Surrogate-model predictions

- C (Fd-3m), -1 state of Y_C–V_C pair, diamond-cubic: ML-r2SCAN activation energy for migration 8.93 eV
- monoclinic HfO2 (P21/c), nearest-neighbor pair of a N atom at an interstitial site and Fe replacing a Hf atom: ML-HSE06 (remark: shallow levels aren't counted) location of ε(-1/-2) above the valence band edge 3.24 eV
- wurtzite GaN (P63mc), C on Ga's site next to F on N's site: ML-predicted HSE06 E_B (neutral) 2.12 eV
- α-quartz SiO2, P_Si substitutional defect directly beside substitutional Y on the Si site: ML-estimated HSE06 neutral complex dissociation energy 6.09 eV
- 4H-SiC (P63mc), P on the C sublattice immediately neighbouring substitutional Ga on the C site: surrogate HSE06 binding energy (positive if they attract) (Ga_C(0) + P_C(+1) → Ga_C–P_C(+1)) 0.11 eV
- SiGe, ordered as zinc blende (the real alloy is random), interstitial Li atom adjacent to an interstitial O atom: ML-HSE06 binding energy with the Fermi level at the valence band's top 0.35 eV
- rutile SnO2, Zn at a site normally held by Sn next to C substituting for O: ML-HSE06 (remark: shallow levels aren't counted) transition level for +4/+2 relative to the VBM 1.4 eV
- α-Al2O3, extra Cu atom between lattice sites paired with La at a site normally held by Al at nearest-neighbour distance: ML-HSE06 binding energy at E_F = mid-gap 0.31 eV
- wurtzite AlN, one Re atom in place of a host Al atom directly beside a single Si atom replacing N: surrogate HSE06 binding energy associated with Re_Al(-1) + Si_N(-1) → Re_Al–Si_N(-2) 0.38 eV
- zinc-blende InP, complex of a chlorine interstitial and an extra, interstitial chromium atom: ML-estimated HSE06 (remark: shallow levels aren't counted) position of the +3/+2 level above the VBM 0.07 eV
- orthorhombic Si2N2O, Ca on Si's site next to a vacancy of Si: ML-estimated HSE06 (remark: shallow levels aren't counted) energy of the -5/-6 transition above the valence band top 5.19 eV
- LaAlO3 (R-3c), +3 state of the N interstitial, rhombohedral: surrogate HSE06 long-range migration barrier 1.09 eV